Estimated by a model fitted to DFT

crystal & space group & case & method & remark & result \\
\hline
β-Ga2O3 & - & complex of a Fe atom occupying a Ga site and a Ti atom occupying a Ga site & ML-predicted HSE06 & shallow levels aren't counted & E(+2/+1) − E_VBM 0.35 eV \\
monoclinic HfO2 & - & Cu_i-H_i pair & ML-estimated HSE06 & shallow levels aren't counted & transition level above valence band (+3/+2) 2.06 eV \\
wurtzite AlN & - & Be_Al substitutional defect as a nearest neighbour of substitutional As on the N site & estimated HSE06 & shallow levels aren't counted & ε(+4/+3) referenced to the valence band edge 0.25 eV \\
α-quartz SiO2 & P3221 & extra O atom between lattice sites and Ag at a site normally held by Si on neighbouring sites & ML-HSE06 & shallow levels aren't counted & -3/-5 charge-state transition energy above the VBM 5.79 eV \\
rutile SnO2 & - & 1NN complex of La on the Sn sublattice with Zr on the Sn sublattice & ML-HSE06 & shallow levels aren't counted & transition level above valence band (+1/0) 0.43 eV \\
diamond (C) & - & 1NN complex of the Li_i defect with O at a site normally held by C & surrogate HSE06 & shallow levels aren't counted & 0/-1 level relative to the VBM 3.36 eV \\
c-BN & - & nearest-neighbor pair of a magnesium atom occupying a boron site and carbon on the boron site & ML-estimated HSE06 & shallow levels aren't counted & energy of the 0/-2 transition above the valence band top 5.55 eV \\
MgO & Fm-3m & Na on Mg's site next to Te on O's site & ML-predicted HSE06 & shallow levels aren't counted & ε(+4/+3) − E_V 0.22 eV \\